At the ML-r²SCAN level, B8C3N4 in No. 166 shows a K0 of 205 GPa. At the ML-r²SCAN level, Y2SiS in No. 63 shows a K0 of 91 GPa.